Machine-learning estimates, not calculations

According to ML-r²SCAN+rVV10, ZrH2(112) deposited on LiCoO2(0001) (remark: this method failed a lab check: work of separation) has a work of separation of 2.3 J/m². At the ML-r²SCAN+rVV10 level, Y$_2$Si$_2$O$_7$(111) with a Zn(0001) overlayer (remark: this method failed a lab check: a work of adhesion's change between two substrates) shows a work of separation of 0.6 J/m². At the ML-r²SCAN+rVV10 level, the GdFeO3-type SrRuO$_3$(010)/cubic MnSe(100) interface (remark: this method failed a lab check: work of separation) shows a work of separation of 2 J/m². According to ML-r²SCAN+rVV10, Fm-3m Ag(111) on F-43m CdS(110) (remark: this method failed a lab check: work of separation) has a work of separation of 0.9 J/m². According to ML-r²SCAN+rVV10, the tetragonal Mn$_2$Au(001)/hexagonal Ti(0001) interface has a work of separation of 3.9 J/m². At the ML-r²SCAN+rVV10 level, the rhombohedral Ni$_3$C(01$\bar{1}$2)/orthorhombic Ag$_2$SiO$_3$(010) interface (remark: this method failed a lab check: work of separation) shows a work of separation of 2.4 J/m². According to ML-r²SCAN+rVV10, the trigonal Ag$_2$F(01$\bar{1}$1)/tetragonal K$_2$UO$_4$(001) interface (remark: this method failed a lab check: work of separation) has a work of separation of 0.5 J/m². At the ML-r²SCAN+rVV10 level, the TaN(11$\bar{2}$0) (P$\bar{6}$m2)/rhombohedral CuInO$_2$(01$\bar{1}$2) interface (remark: this method failed a lab check: work of separation) shows a work of separation of 2.1 J/m². According to ML-r²SCAN+rVV10, Fm-3m Pd(110) on P6/mmm YSi2(11-20) has a work of separation of 3.9 J/m². At the ML-r²SCAN+rVV10 level, R-3m Bi(0001) on Fm-3m CeO2(111) (remark: this method failed a lab check: work of separation) shows a work of separation of 0.4 J/m². According to ML-r²SCAN+rVV10, the orthorhombic Cu$_3$Sn(001)/orthorhombic BiInO$_3$(100) interface (remark: this method failed a lab check: work of separation) has a work of separation of 1.1 J/m². According to ML-r²SCAN+rVV10, P6/mmm HfB2(11-20) on P21/m ZrTe3(001) has a work of separation of 1.3 J/m². At the ML-r²SCAN+rVV10 level, MoC(10$\bar{1}$0) with a Sn(100) overlayer (remark: this method has passed no lab check, and failed one on pairs that react) shows a work of separation of 2 J/m². According to ML-r²SCAN+rVV10, the body-centered cubic Mo(110)/orthorhombic NiGe(001) interface has a work of separation of 3.7 J/m². According to ML-r²SCAN+rVV10, P6/mmm NbB2(10-11) on R-3m BaGeF6(01-12) (remark: this method failed a lab check: work of separation) has a work of separation of 0.7 J/m². At the ML-r²SCAN+rVV10 level, the cubic TiW(110) [bcc (110)]/tetragonal Ti$_5$Te$_4$(100) interface shows a work of separation of 1.6 J/m².